Surrogate-model predictions for known or invented materials (not first-principles results)

crystal, method, Gibbs energy of GB segregation [eV]
Mo solute in Ti at 400 K, ML-r²SCAN, -0.4
Sb solute in Mo at 550 K, ML-r²SCAN, -1.1
Ca solute in Co at 900 K, ML-r²SCAN, -1.5
Au solute in Cu at 800 K, ML-r²SCAN, -0.3
Br solute in Mo at 550 K, ML-r²SCAN, -1.8
Mg solute in Ag at 550 K, ML-r²SCAN, -0.1
Pb solute in Ir at 800 K, ML-r²SCAN, -1.3
H solute in Al at 900 K, ML-r²SCAN, -0.2